Estimates for ideal, clean interfaces

We ran ML-r2SCAN+rVV10 on Fm-3m Th(110) on Pnma CaH2(001) (remark: this method failed a lab check: work of separation) and found that its interface separation energy is 1.17 J m-2.
When F-43m CdTe(111)B on P-3m1 CaMg<sub>2</sub>Bi<sub>2</sub>(0001) is calculated with ML-r2SCAN+rVV10, the interface separation energy is 0.92 J m-2.
When Pm-3m LaPd<sub>3</sub>(100) on P4/mbm Mo<sub>3</sub>B<sub>2</sub>(201) is calculated with ML-r2SCAN+rVV10, the interface separation energy is 3.72 J m-2.
When the tetragonal zirconia-structured ZrO<sub>2</sub>(001)/Mg(0001) interface is calculated with ML-r2SCAN+rVV10 (remark: this method failed a lab check: a work of adhesion's change between two substrates), the work of interfacial separation per unit area is 0.98 J m-2.